Estimates for ideal, clean interfaces

We ran ML-predicted r²SCAN+rVV10 on the CsCl-type NdZn (111)/cubic LaSn3 (111) interface and found that its work of separation is 1.89 J/m².
When the cubic MgS (100)/cubic CaS (100) interface is calculated with ML-predicted r²SCAN+rVV10, the work of separation is 0.36 J/m².
We ran ML-predicted r²SCAN+rVV10 on the cubic Nb3Al2C (100)/cubic TiC (100) interface and found that its work of separation is 3.38 J/m².
We ran ML-predicted r²SCAN+rVV10 on the cubic La2O3 (110)/cubic ZrOS (110) interface and found that its work of separation is 2.01 J/m².
When the rock-salt ThP (100)/bcc Ta (100) interface is calculated with ML-predicted r²SCAN+rVV10, the work of separation is 2.58 J/m².
When the cubic LaMg (110)/rhombohedral Cs2O (10-14) interface is calculated with ML-predicted r²SCAN+rVV10 (remark: this method failed a lab check: work of separation), the work of separation is 0.91 J/m².
When the cubic Mo3Si (110)/hexagonal V2AlC (0001) interface is calculated with ML-predicted r²SCAN+rVV10, the work of separation is 5.01 J/m².
We ran ML-predicted r²SCAN+rVV10 on the hexagonal MoTe2 (0001)/rhombohedral Ca2Pt3O8 (0001) interface and found that its work of separation is 0.42 J/m².
When the L12 ThRh3 (100)/TiSi2 (001) (Fddd) interface is calculated with ML-predicted r²SCAN+rVV10, the work of separation is 5.34 J/m².
We ran ML-predicted r²SCAN+rVV10 on the hexagonal C (0001)/α-Pt2Si (101) interface and found that its work of separation is 0.41 J/m².
We ran ML-predicted r²SCAN+rVV10 on the AlB2-type YSi2 (10-11)/WC-type ZrTe (10-11) interface and found that its work of separation is 1.85 J/m².
When the Ag (111)/N-terminated Ta2N (0001) interface is calculated with ML-predicted r²SCAN+rVV10 (remark: this method has passed no lab check, and failed one on pairs that react), the work of separation is 1.34 J/m².
When Na(110) on ZnTiO3(0001) (ilmenite structure) is calculated with ML-predicted r²SCAN+rVV10 (remark: this method failed a lab check: a work of adhesion's change between two substrates), the work of separation is 1.2 J/m².
When the bcc Nb (100)/rhombohedral BaSiF6 (11-20) interface is calculated with ML-predicted r²SCAN+rVV10 (remark: this method failed a lab check: work of separation), the work of separation is 0.73 J/m².
We ran ML-predicted r²SCAN+rVV10 on the fcc Cu (100)/tetragonal ZnF2 (110) interface (remark: this method failed a lab check: work of separation) and found that its work of separation is 0.79 J/m².
When P4/mmm MnIr(101) on P-1 HfZrO4(110) [baddeleyite (110)] is calculated with ML-predicted r²SCAN+rVV10 (remark: this method failed a lab check: work of separation), the work of separation is 1.73 J/m².
We ran ML-predicted r²SCAN+rVV10 on the monoclinic Hf2Te (100)/rhombohedral Ni3C (11-23) interface and found that its work of separation is 2.9 J/m².
When Fm-3m SnF3(110) on F-43m HfPdSn(110) is calculated with ML-predicted r²SCAN+rVV10, the work of separation is 2.22 J/m².
When I4/mmm MoSi2(110) on I41/amd TiO2(112) is calculated with ML-predicted r²SCAN+rVV10 (remark: this method failed a lab check: work of separation), the work of separation is 1.01 J/m².
When the zircon-type HfSiO4 (100)/rhombohedral NaHF2 (11-20) interface is calculated with ML-predicted r²SCAN+rVV10, the work of separation is 0.87 J/m².
We ran ML-predicted r²SCAN+rVV10 on the Sr (111)/NbB (111) interface (remark: this method has passed no lab check, and failed one on pairs that react) and found that its work of separation is 2 J/m².
When the cubic LaSb (100)/C15 YRh2 (111) interface is calculated with ML-predicted r²SCAN+rVV10, the work of separation is 2 J/m².
When the tetragonal MoO2 (001)/cubic BeSe (100) interface is calculated with ML-predicted r²SCAN+rVV10 (remark: this method failed a lab check: work of separation), the work of separation is 2.44 J/m².
When the cubic CdS (110)/orthorhombic BaMgF4 (010) interface is calculated with ML-predicted r²SCAN+rVV10, the work of separation is 0.69 J/m².
When the FeB-type ZrGe (010)/monoclinic SrGeO3 (11-1) interface is calculated with ML-predicted r²SCAN+rVV10 (remark: this method failed a lab check: work of separation), the work of separation is 1.51 J/m².
We ran ML-predicted r²SCAN+rVV10 on the rhombohedral LaCuO3 (01-12)/rutile IrO2 (100) interface and found that its work of separation is 2.47 J/m².
When I4/mmm MoSi2(001) on Fm-3m PrH2(110) is calculated with ML-predicted r²SCAN+rVV10, the work of separation is 2.05 J/m².
When the rhombohedral Ni3C (11-23)/monoclinic LuNbO4 (010) interface is calculated with ML-predicted r²SCAN+rVV10 (remark: this method failed a lab check: work of separation), the work of separation is 1.04 J/m².
When the cubic NiAl (110)/rhombohedral KPrTe2 (0001) interface is calculated with ML-predicted r²SCAN+rVV10 (remark: this method failed a lab check: work of separation), the work of separation is 0.4 J/m².
We ran ML-predicted r²SCAN+rVV10 on the Ru (0001)/WO2 (100) interface (remark: this method has passed no lab check, and failed one on pairs that react) and found that its work of separation is 2.36 J/m².
We ran ML-predicted r²SCAN+rVV10 on the cubic HfW2 (110)/B2 TiTc (110) interface and found that its work of separation is 5.28 J/m².
We ran ML-predicted r²SCAN+rVV10 on the rutile IrO2 (110)/B2 HoRh (100) interface and found that its work of separation is 4.98 J/m².